Predictions of a model fitted to DFT for materials that may not exist:

Task: estimate the ML-RPBE result for the (011) surface of LaVO3 in P21/c.
Answer: RPBE ΔE_ads(*O) -1.11 eV

Q: What does ML-DFT (r2SCAN) give for CoFeNb metallic glass (atomic ratio Co:Fe:Nb = 62:26:12) (remark: a learned potential made the glass; the modulus is about 15% above a fully relaxed glass's)?
A: The Young's modulus E is 159 GPa.

Task: estimate the ML-DFT (r2SCAN) result for a (100)-oriented surface of Ba₂La₂O₅ in C2/m.
Answer: E_surf 0.58 J/m²

Task: estimate the ML-r2SCAN+U result for Sr₂CuF₆ in C2/c.
Answer: average electron effective mass 35 m0

Q: What does ML-DFT (r2SCAN) give for the (101) surface of Y4Te3O2 in C2/m?
A: The E_vac − E_F is 3.05 eV.

Task: estimate the ML-r2SCAN with HSE06's shift result for a-InSe (atomic ratio In:Se = 24:76) (remark: a learned potential made the glass; this method failed a lab check).
Answer: predicted E_Tauc 1.29 eV

Task: estimate the ML-r2SCAN+rVV10 result for GeBPO₅ in C2/c.
Answer: K_0 61 GPa

Q: What does ML-DFT (r2SCAN) give for LiMgAlS₃ in Cc?
A: The ε_s is 6.51.

Q: What does ML-DFT (r2SCAN) give for CoLaTa metallic glass (atomic ratio Co:La:Ta = 66:19:15) (remark: a learned potential made the glass)?
A: The formation energy is 0.08 eV per atom.

Q: What does ML-DFT (r2SCAN) give for a (021)-oriented surface of YNi in Cmcm?
A: The E_ads(H) from r2SCAN is -0.91 eV.

Task: estimate the ML-DFT (r2SCAN) result for a neutral Cu vacancy (V_{Cu}) in LiCuFeSnS₄ in I-4 (at the Cu-rich extreme).
Answer: formation energy E_f 0.89 eV

Q: What does ML-r2SCAN+rVV10 with HSE06 band edges give for P6/mmm HfB2(10-11) on Pnma SrH2(001) (remark: this method failed a lab check)?
A: The electron injection barrier is 0.99 eV.

Task: estimate the ML-r2SCAN+rVV10 result for NiS(02-21) [R3m] grown on ZnS(10-10) [P6₃mc] [4H polytype] (remark: this method failed a lab check).
Answer: ideal work of separation 0.72 J/m²

Task: estimate the ML-r2SCAN+rVV10 result for Se16H13IFN3Te2S in P-1.
Answer: hole effective mass m_p* 3.9 m0

Task: estimate the ML-DFT (r2SCAN) result for CaAlGa₆ in P4/mmm.
Answer: K_0 61 GPa

Q: What does ML-DFT (r2SCAN) give for VMoZn₄ in F-43m?
A: The K_0 is 154 GPa.

Q: What does ML-HSE06 + SOC give for the interface of Cd₀.₁₂₅Zn₀.₈₇₅O with Mg₀.₃₁₂₅Cd₀.₂₅Zn₀.₄₃₇₅O on GaN(0001) (remark: this method failed a lab check)?
A: The valence-band offset (first layer minus the second layer) is 0.27 eV.

Task: estimate the ML-DFT (r2SCAN) result for TiSnF₆ in C2/c.
Answer: average electron effective mass 10.7 m0

Q: What does ML-DFT (r2SCAN) give for HfNbPO₇ in I4mm (calculated at 300 K)?
A: The lattice thermal conductivity κ_l in the absence of isotopic disorder is 4.7 W/(m·K).

Q: What does ML-r2SCAN+rVV10 give for a-In₁₂.₈Sn₁₁.₃Ga₉.₃Zn₅.₄O₆₁.₂ (remark: a learned potential made the glass)?
A: The Young's modulus E is 115 GPa.

Q: What does ML-hybrid DFT (HSE06) give for Ba₃Sr₃Te₂Mo₂O₁₆ in Cm?
A: The electronic dielectric constant is 3.76.

Task: estimate the ML-r2SCAN+rVV10 result for a-Zn₂₂.₂In₁₃.₃Ga₈.₉O₅₅.₆ (remark: a learned potential made the glass).
Answer: Young's modulus E 99 GPa

Q: What does ML-HSE06+D3 give for NiSi₂N₃ in Cmc2₁?
A: The predicted band gap is 2.01 eV.

Q: What does ML-r2SCAN+rVV10 with HSE06 band edges give for a film of RbF(100) [Fm-3m] on ZnCN₂(100) [I-42d]?
A: The valence-band offset (film minus the substrate) is -1.84 eV.